| crystal | space group | functional | cell volume per atom [A^3/atom] |
|---|---|---|---|
| Ag<sub>6</sub>Ba<sub>3</sub>Ge<sub>2</sub>Se<sub>12</sub>Sn | P4/mmm, #123 | ML-r2SCAN+rVV10 | 26.1 |
| OS<sub>2</sub>Ta<sub>3</sub> | R-3m, #166 | ML-r²SCAN | 15.6 |
| Mn<sub>2</sub>O<sub>14</sub>Si<sub>4</sub>Zn<sub>3</sub> | C2/c, #15 | ML-r2SCAN+U | 11.2 |
| Lu4In4Sn | R-3 | ML-r2SCAN+rVV10 | 24.7 |